Predictions of a model fitted to DFT for materials that may not exist (not calculations)

At the ML-DFT (r2SCAN) level, the Er_Si + Si_Er antisite pair in tetragonal erbium disilicide (charge: 0) shows a swap energy ΔE_swap for two nearby atoms of 3.28 eV. At the ML-DFT (r2SCAN) level, Al and Mn on each other's sites in SrMn2Al9 [P6/mmm] (charge: 0) shows a swap energy ΔE_swap for two nearby atoms of 1.66 eV. According to ML-DFT (r2SCAN), the Cu_Hg + Hg_Cu antisite pair in CuHgP3IrO11 [#2] (charge: 0) has a swap energy ΔE_swap for two nearby atoms of 0.55 eV. At the ML-DFT (r2SCAN) level, La and Ga on each other's sites in LaZrGa [P4mm] (charge: 0) shows a swap energy ΔE_swap for two nearby atoms of 2.33 eV. According to ML-DFT (r2SCAN), Ga and Pd on each other's sites in Y5Pd2Ga4 [Pbam] (charge: 0) has a swap energy ΔE_swap for two nearby atoms of 0.78 eV. According to ML-DFT (r2SCAN), the Sn_Nb + Nb_Sn antisite pair in Nb5Sn3 [#140] (charge: 0) has a swap energy ΔE_swap for two nearby atoms of 2.34 eV. At the ML-DFT (r2SCAN) level, the Zn_Se + Se_Zn antisite pair in La6ZnC3Se3 [#36] (charge: 0) shows a swap energy ΔE_swap for two nearby atoms of 2.15 eV. According to ML-DFT (r2SCAN), the Ni_Nb + Nb_Ni antisite pair in NiNb4Se8 [#216] (charge: 0) has a swap energy ΔE_swap for two nearby atoms of 1.91 eV. At the ML-r2SCAN+rVV10 level, Sb and Si on each other's sites in SrSi3Sb4 [Pnma] (charge: 0) shows a swap energy ΔE_swap for two nearby atoms of 0.67 eV. At the ML-r2SCAN+rVV10 level, the Ho_Bi + Bi_Ho antisite pair in Ho3BiS6 [#206] (charge: 0) shows a swap energy ΔE_swap for two nearby atoms of -0.10 eV. At the ML-DFT (r2SCAN) level, the Mn_Hf + Hf_Mn antisite pair in Hf3MnN4 [#157] (charge: 0) shows a swap energy ΔE_swap for two nearby atoms of 1.27 eV. At the ML-DFT (r2SCAN) level, Ir and V on each other's sites in V2Ni6Ir [C2/m] (charge: 0) shows a swap energy ΔE_swap for two nearby atoms of 0.53 eV. According to ML-DFT (r2SCAN), the Sn_Au + Au_Sn antisite pair in ScAuSn [#15] (charge: 0) has a swap energy ΔE_swap for two nearby atoms of 2.03 eV. According to ML-DFT (r2SCAN), the In_La + La_In antisite pair in La4In2O9 [#14] (charge: 0) has a swap energy ΔE_swap for two nearby atoms of 1.19 eV. At the ML-DFT (r2SCAN) level, the Ca_Ba + Ba_Ca antisite pair in BaCaGe [#62] (charge: 0) shows a swap energy ΔE_swap for two nearby atoms of 0.42 eV. According to ML-DFT (r2SCAN), the Ni_Ba + Ba_Ni antisite pair in BaNi2Ga [#166] (charge: 0) has a swap energy ΔE_swap for two nearby atoms of 4.34 eV. At the ML-DFT (r2SCAN) level, the Zr_Zn + Zn_Zr antisite pair in ZnZrN2 [#33] (charge: 0) shows a swap energy ΔE_swap for two nearby atoms of 1.45 eV. At the ML-DFT (r2SCAN) level, the Ag_Sn + Sn_Ag antisite pair in PrAgSn [#186] (charge: 0) shows a swap energy ΔE_swap for two nearby atoms of 1.63 eV. At the ML-DFT (r2SCAN) level, the W_Hf + Hf_W antisite pair in W2Hf3O12 [#60] (charge: 0) shows a swap energy ΔE_swap for two nearby atoms of 3.31 eV. According to ML-DFT (r2SCAN), the Sc_Tl + Tl_Sc antisite pair in TlSc3O6 [#2] (charge: 0) has a swap energy ΔE_swap for two nearby atoms of -0.09 eV. According to ML-DFT (r2SCAN), the Au_Ga + Ga_Au antisite pair in LaMg2AuGa [#107] (charge: 0) has a swap energy ΔE_swap for two nearby atoms of 0.07 eV. At the ML-DFT (r2SCAN) level, the C_N + N_C antisite pair in V6C3N [#146] (charge: 0) shows a swap energy ΔE_swap for two nearby atoms of -0.18 eV. At the ML-DFT (r2SCAN) level, the Sn_Fe + Fe_Sn antisite pair in FeAg2Sn [#225] (charge: 0) shows a swap energy ΔE_swap for two nearby atoms of 0.64 eV. According to ML-DFT (r2SCAN), Y and V on each other's sites in VY2 [P6222] (charge: 0) has a swap energy ΔE_swap for two nearby atoms of 1.38 eV. At the ML-DFT (r2SCAN) level, the La_Si + Si_La antisite pair in CsLaSiO4 [#11] (charge: 0) shows a swap energy ΔE_swap for two nearby atoms of 4.78 eV. At the ML-DFT (r2SCAN) level, the Ba_Hf + Hf_Ba antisite pair in Ba2HfO4 [#139] (charge: 0) shows a swap energy ΔE_swap for two nearby atoms of 6.06 eV. At the ML-DFT (r2SCAN) level, the Ga_Cu + Cu_Ga antisite pair in Ca3Cu2Ga7 [#166] (charge: 0) shows a swap energy ΔE_swap for two nearby atoms of 0.37 eV. According to ML-r2SCAN+rVV10, the Sr_Cu + Cu_Sr antisite pair in SrCu3As2 [#12] (charge: 0) has a swap energy ΔE_swap for two nearby atoms of 3.26 eV. According to ML-DFT (r2SCAN), Cr/V site exchange in V7Cr45 [#12] (charge: 0) has a swap energy ΔE_swap for two nearby atoms of 0.00 eV. According to ML-DFT (r2SCAN), the Sn_Ca + Ca_Sn antisite pair in dicalcium stannide [#62] (charge: 0) has a swap energy ΔE_swap for two nearby atoms of 4.01 eV. According to ML-DFT (r2SCAN), V/Mo site exchange in VMo3 [#225] (charge: 0) has a swap energy ΔE_swap for two nearby atoms of 0.04 eV. At the ML-DFT (r2SCAN) level, the Pt_Ti + Ti_Pt antisite pair in TiPtSb [#187] (charge: 0) shows a swap energy ΔE_swap for two nearby atoms of 1.81 eV.